{"formula": "Ti3Nb4WC8", "sg": "I4/mmm", "xc": "ML-r²SCAN", "formation energy [eV per atom]": -0.71}